Learned estimates of DFT results for known or invented materials (not simulated directly).

Nb4 Se8 Ti1 in P-31m
functional: ML-r²SCAN+rVV10
plasma energy: 1.84 eV

Mg5 O6 Zn1 in C2/m, Co substitutional on Mg (Co(Mg))
functional: ML-r²SCAN with HSE06 band edges
remark: further charges may be stable
(+/0) donor level above the valence band: 2.03 eV

Ir1 S1 Sb1 in Pbca, N substitutional on S (N(S))
functional: ML-HSE06 hybrid DFT
remark: further charges may be stable
(0/-) acceptor level above the valence band: 0.57 eV

LiGa(111) [Fd-3m]/Cu3NbS4(110) [P-43m] interface
functional: ML-r²SCAN+rVV10 with HSE06 band edges
remark: this method failed a lab check
n-type Schottky barrier: 0.76 eV

V3Fe on amorphous ZrO2
functional: ML-r2SCAN meta-GGA
remark: a learned potential made the glass
W_sep (unrelaxed): 3.60 J/m²

Ni3P(110) [I-4]/Si3Ge(112) [P-4m2] [diamond structure (110)] interface
functional: ML-r²SCAN+rVV10 with HSE06 band edges
remark: this method failed a lab check
n-type Schottky barrier: 0.50 eV

GaAs(110) [F-43m] covered by BiVO4(010) [C2/c]
functional: ML-r²SCAN+rVV10 with HSE06 band edges
valence-band edge of the film above that of the substrate: -2.64 eV

As1 O6 Sb3 in Pmc2_1
functional: ML-r²SCAN+rVV10
electron band mass: 0.84 m_0

Zn2SiO4 (zinc orthosilicate) in P4_122
functional: ML-r2SCAN meta-GGA
optical dielectric constant: 3.65

As3 Mg1 N5 O2 Sr1 in P-1, temp. 300 K
functional: ML-r2SCAN meta-GGA
isotopically pure lattice thermal conductivity: 3.5 W/(m K)

Lu1 Nb4 Se8 in P6_3/mmc, (10-11) face
functional: ML-r2SCAN meta-GGA
vacuum work function: 4.61 eV

Al(111) coating on GeO2(110) (rutile structure)
functional: ML-r²SCAN+rVV10
remark: this method failed a lab check
separation work: 1.56 J/m²